Machine-learning estimates for real and hypothetical materials (not first-principles results).

GeGa3As4 in I-42m; ML-r²SCAN; A^U: 0.58
La<sub>5</sub>Zn<sub>2</sub>AgPd<sub>3</sub>Pt<sub>2</sub> in P-6m2, No. 187; ML-r²SCAN; A^U: 0.194
Ca<sub>15</sub>Ti<sub>3</sub>NbTe<sub>6</sub>Pd<sub>5</sub> in R3m, No. 160; ML-r²SCAN; A^U: 0.229
SrCaOF<sub>2</sub> in P4<sub>2</sub>/nmc, No. 137; ML-r²SCAN; A^U: 1.20
MnNi<sub>4</sub>Ga<sub>3</sub> in R-3m, No. 166; ML-r²SCAN; A^U: 5.8
Zr<sub>2</sub>Co<sub>2</sub>Si in C2/c, No. 15; ML-r²SCAN; A^U: 0.66
AgBe2AlS4 in I-42m; ML-r2SCAN+rVV10; A^U: 0.63
Cu4AuSi5 in P4/mmm; ML-r²SCAN; A^U: 2.82